Estimated by a model fitted to DFT

ML-estimated HSE06 predicts that the Sc-Ca pair (Sc_La–Ca_Al) in rhombohedral perovskite LaAlO3 has an association energy (energy cost of separating the pair) for Ca_Al^{•} + Sc_La^{×} ⇌ (Ca_Al–Sc_La)^{•} of 0.75 eV.
estimated HSE06 predicts that the Li-Cl pair (Li_Ti–Cl_O) in rutile TiO2 (P4_2/mnm) (remark: shallow levels aren't counted) has a (2+/0) thermodynamic transition level below the conduction band edge of 2.7 eV.
estimated HSE06 predicts that the I-As pair (I_N–As_N) in β-Si3N4 (P6_3/m) (remark: shallow levels aren't counted) has a (0/2-) thermodynamic transition level above the valence band edge of 5.31 eV.
ML-estimated HSE06 predicts that the O-vacancy pair (O_i–V_Al) in alpha-Al2O3 (R-3c) (remark: shallow levels aren't counted) has a (-/2-) thermodynamic transition level above the valence band edge of 2.41 eV.
ML-estimated HSE06 gives the Se-C pair (Se_Si–C_Si) in 4H-SiC an association energy (energy cost of separating the pair) for neutral pair from neutral constituents of 0.53 eV.
estimated HSE06 gives Ba on Zr's site next to Y on Hf's site in HfZrO4 (Pc) (an ordered alloy) an association energy (energy cost of separating the pair) for E_F at the CBM of -0.19 eV.
surrogate r2SCAN gives Pt migration by the vacancy mechanism in TaN (P-6m2) (WC-type, on N's site, paired with a vacancy of N) a migration barrier of 4.99 eV.
surrogate HSE06 gives the vacancy-P pair (V_Al–P_As) in zinc-blende AlAs (F-43m) an association energy (energy cost of separating the pair) for P_As^{×} + V_Al′′′ ⇌ (P_As–V_Al)′′′ of 0.12 eV.
surrogate HSE06 gives the Li-Sr pair (Li_i–Sr_Zn) in B4 ZnO an association energy (energy cost of separating the pair) for E_F at the VBM of 0.09 eV.
ML-HSE06 gives Ca on Ga's site next to Sb on Ga's site in wurtzite GaN (P63mc) an association energy (energy cost of separating the pair) for neutral pair from neutral constituents of 3.64 eV.
estimated HSE06 gives the Te-Cu pair (Te_O–Cu_Si) in α-quartz SiO2 (remark: shallow levels aren't counted) a (2-/3-) thermodynamic transition level above the valence band edge of 5.83 eV.
surrogate HSE06 gives the Li-Re pair (Li_i–Re_Hf) in monoclinic HfO2 an association energy (energy cost of separating the pair) for Re_Hf^{•••} + Li_i^{•} ⇌ (Re_Hf–Li_i)^{••••} of -0.37 eV.
ML-HSE06 gives Mn on Si's site next to a vacancy of Si in ZrSiO4 (I41/amd) an association energy (energy cost of separating the pair) for Mn_Si′ + V_Si′′′′ ⇌ (Mn_Si–V_Si)′′′′′ of -0.93 eV.
surrogate HSE06 predicts that Ba on Zr's site next to Sb on Zr's site in monoclinic ZrO2 (P21/c) (remark: shallow levels aren't counted) has a (-/3-) thermodynamic transition level above the valence band edge of 3.97 eV.
surrogate r2SCAN gives Bi migration by the interstitial mechanism in MgO (Fm-3m) (rock-salt, charge +1) a migration barrier of 1.14 eV.
estimated HSE06 predicts that the vacancy-Al pair (V_As–Al_B) in cubic BAs has an association energy (energy cost of separating the pair) for neutral pair from neutral constituents of 1.54 eV.
ML-estimated HSE06 gives diffusion of interstitial Ti in wurtzite AlN (P6_3mc) (net charge +4) a migration barrier of 2.02 eV.
ML-estimated HSE06 predicts that the Ga-Sn pair (Ga_i–Sn_Ga) in monoclinic Ga2O3 (remark: shallow levels aren't counted) has a (4+/2+) thermodynamic transition level above the valence band edge of 3.1 eV.
surrogate HSE06 gives diffusion of interstitial Al in ordered zinc-blende InGaAs2 (P-4m2) (singly positive) a migration barrier of 0.94 eV.
ML-HSE06 gives the vacancy-As pair (V_Zn–As_Zn) in zinc-blende ZnTe an association energy (energy cost of separating the pair) for As_Zn^{•} + V_Zn′′ ⇌ (As_Zn–V_Zn)′ of 0.71 eV.
ML-estimated HSE06 predicts that the Mo-Hf pair (Mo_Si–Hf_Si) in sinoite (Si2N2O) has an association energy (energy cost of separating the pair) for neutral pair from neutral constituents of 0.29 eV.
estimated HSE06 predicts that the vanadium interstitial next to In-site Hf in bixbyite In2O3 (Ia-3) (remark: shallow levels aren't counted) has a (3+/2+) thermodynamic transition level above the valence band edge of 1.98 eV.
ML-HSE06 gives Mg on B's site next to Zn on B's site in h-BN (P63/mmc) an association energy (energy cost of separating the pair) for Mg_B^{×} + Zn_B′ ⇌ (Mg_B–Zn_B)′ of 0.71 eV.
ML-predicted HSE06 predicts that N on O's site next to interstitial F in rutile SnO2 (P42/mnm) has an association energy (energy cost of separating the pair) for neutral pair from neutral constituents of 0.53 eV.